Machine-learning estimates, not calculations

wurtzite AlN in P63mc, Cl on N's site next to Hf on Al's site; ML-predicted HSE06; binding energy (positive if they attract) (Cl_N(+1) + Hf_Al(+1) → Cl_N–Hf_Al(+2)) 0.19 eV
baddeleyite-type hafnium oxide, nearest-neighbor Fe_i–K_i pair; ML-estimated HSE06; binding energy (positive if they attract) (Fe_i(0) + K_i(+1) → Fe_i–K_i(+1)) 0.21 eV
c-silicon, nearest-neighbor F_i–Fe_i pair; ML-predicted HSE06; binding energy (positive if they attract) (Fermi level at the valence band's top) -0.18 eV
m-zirconia, nearest-neighbor Si_O–Si_Zr pair; ML-estimated HSE06; binding energy (positive if they attract) (Fermi level at the conduction band's bottom) 0.98 eV
wurtzite zinc oxide in P6_3mc, nearest-neighbor I_O–N_O pair; ML-predicted HSE06; binding energy (positive if they attract) (I_O(+1) + N_O(0) → I_O–N_O(+1)) 0.36 eV
molybdenite (molybdenum disulfide) in P6_3/mmc, nearest-neighbor Re_Mo–Te_S pair; ML-HSE06; binding energy (positive if they attract) (Fermi level at the valence band's top) -0.01 eV
alpha-alumina in R-3c, nearest-neighbor P_Al–Te_O pair; ML-predicted HSE06; binding energy (positive if they attract) (Fermi level at the conduction band's bottom) 1.69 eV
wurtzite GaN in P63mc, P on N's site next to interstitial Mn; ML-estimated HSE06; binding energy (positive if they attract) (P_N(0) + Mn_i(0) → P_N–Mn_i(0)) 0.21 eV
anatase titanium dioxide, nearest-neighbor Br_O–Y_Ti pair; ML-HSE06; binding energy (positive if they attract) (Br_O(+3) + Y_Ti(+1) → Br_O–Y_Ti(+4)) 0.11 eV
cubic Sc2O3 in Ia-3, Mo on Sc's site next to Sn on Sc's site; ML-HSE06; binding energy (positive if they attract) (between neutral defects) 0.98 eV
InGaZnO4 (IGZO) in P2/m, nearest-neighbor Re_Ga–Be_i pair, long-range-ordered alloy; estimated HSE06; binding energy (positive if they attract) (Re_Ga(+3) + Be_i(+2) → Re_Ga–Be_i(+5)) -1.63 eV
rutile GeO2 in P42/mnm, interstitial Li next to interstitial N; ML-predicted HSE06; binding energy (positive if they attract) (Fermi level at mid-gap) 0.51 eV
monoclinic gallium oxide, nearest-neighbor Al_Ga–Cl_i pair; ML-HSE06; binding energy (positive if they attract) (Fermi level at the conduction band's bottom) 0.24 eV
α-quartz SiO2 in P3221, Se on O's site next to interstitial Cu; ML-HSE06; binding energy (positive if they attract) (Se_O(0) + Cu_i(+1) → Se_O–Cu_i(+1)) 0.48 eV
c-indium oxide, nearest-neighbor Al_In–Mo_In pair; estimated HSE06; binding energy (positive if they attract) (Al_In(0) + Mo_In(+3) → Al_In–Mo_In(+3)) 0.2 eV